Compound & Space group & System & Functional & Remark & Result \\
\hline
orthorhombic WAg9Ga9Hf3 & Cmmm, No. 65 & - & ML-r2SCAN+rVV10 & - & bulk modulus 116 GPa \\
Sc/β-Ga2O3(100) & - & - & ML-r2SCAN with HSE06 band edges & this method failed a lab check & electron barrier 0.06 eV \\
Ag2Au & I4/mmm & (110) surface & ML-RPBE & - & adsorption energy of OH by RPBE 0.99 eV \\
1L-WS2/ZrN(100) & - & - & ML-r2SCAN+rVV10 with HSE06 band edges & this method failed a lab check & electron barrier 0.20 eV \\
cubic Nb4Rb3K9Se16 & I-43m, No. 217 & potassium vacancy diffusion, ion charge: 1, path: the easiest & ML-HSE06 on a learned potential's paths & - & migration barrier 0.43 eV \\
YIn3/diamond(111) & - & - & ML-r2SCAN with HSE06 band edges & this method failed a lab check & electron barrier 4.09 eV \\
amorphous SiO2/HfO2 interface modified by an oxide layer of 75 at.% Be and 25 at.% V on a cation basis & - & - & ML-r²SCAN & a learned potential made the glass; this method failed a lab check; the HfO2 is largely crystalline & threshold shift 0.089 V \\
tetragonal Sn4In8Cd3OsAs16 & I-4m2, No. 119 & - & ML-r2SCAN+rVV10 & - & energy of formation -0.16 eV/atom \\
rhombohedral AlF3(0001) on rhombohedral AlF3(10-14) & - & - & ML-r2SCAN+rVV10 with HSE06 band edges & - & valence offset (film less substrate) -0.01 eV \\
tetragonal ScTi2 & I4/mmm, No. 139 & - & ML-r²SCAN & - & phonon-limited resistivity at 300 K 79 μΩ cm \\
tetragonal Bi8Ag3Pr4 & P-42m, No. 111 & (100)-oriented surface & ML-r²SCAN & - & surface energy 0.70 J/m2 \\
cubic NbRuSb(110)/rhombohedral PdCoO2(01-12) stack & - & - & ML-r2SCAN+rVV10 & this method failed a lab check & work of separation 2.51 J/m² \\
amorphous 51.9SiO2–24.4La2O3–23.7Al2O3 (mol%) & - & - & ML-r²SCAN & a learned potential made the glass & formation energy -3.29 eV/atom \\
Ag3Ge5P6 & I-43m & - & ML-r2SCAN+rVV10 & - & shear modulus 40.3 GPa \\
monoclinic Cu3CaSr2Ba3O9 & P2_1/c, No. 14 & - & ML-HSE06 & - & electronic permittivity 4.28 \\
In0.125Al0.875As0.5P0.5/GaAs0.875P0.125 interface on GaAs(001) & - & - & ML-HSE06 + spin-orbit coupling & this method failed a lab check & hole barrier from the first layer into the second -0.66 eV \\
tetragonal Pd2Fe4O & I4/mmm, No. 139 & - & ML-r²SCAN & - & estimated band gap 0.00 eV \\
cubic NaF(100) on monoclinic Sr2B2O5(100), coincidence cell 3 & - & - & ML-r2SCAN+rVV10 with HSE06 band edges & - & valence offset (film less substrate) -2.70 eV \\
triclinic Ba2V3AsF24 & P1, No. 1 & - & ML-GW (G0W0 from r2SCAN) & - & estimated band gap 7.42 eV \\
triclinic AlMnLaBaO6 & P1, No. 1 & - & ML-r2SCAN+rVV10 & - & shear modulus 107 GPa \\
amorphous Si0.67Al0.33O1.623N0.141 & - & - & ML-r2SCAN+rVV10 & a learned potential made the glass & Young's modulus 93 GPa \\
monoclinic HfMg2O4 & C2/m, No. 12 & zinc on the magnesium site (Zn(Mg)) & ML-DD-RSH-CAM & further charges may be stable & transition level above valence band (0/-1) 6.84 eV \\
rhombohedral Ba & R-3m, No. 166 & single silicon impurity atom & ML-r2SCAN+rVV10 & - & heat of solution from its element -0.28 eV \\
Tc dissolved in Ru at 700 K & - & - & ML-r²SCAN & - & free energy of segregation to grain boundaries -0.09 eV \\